Machine-learning estimates, not calculations

With ML-r2SCAN, we obtain for Li on Si moving with a neighbouring V_Si, q = -2 in SiC (4H) a kinetic barrier to long-range diffusion of 3.54 eV.